Machine-learning estimates for known or invented materials (not simulated directly):

ML-HSE06 predicts that Ga_{Se} in orthorhombic NaZn3GaSe5 (P212121) (remark: further charges may be stable) has a transition level above valence band (0/-1) of 1.8 eV. ML-r2SCAN+D4 gives a (100)-oriented surface of monoclinic GaSeI (P21/c) a surface energy of 0.1 J/m2. ML-r2SCAN+rVV10 predicts that orthorhombic Cs2HfSeS2 (Cmcm) has an electron effective mass of 0.7 m_e. ML-HSE06 predicts that orthorhombic LiCd2InS4 (Pmn21) has an estimated band gap of 2.7 eV.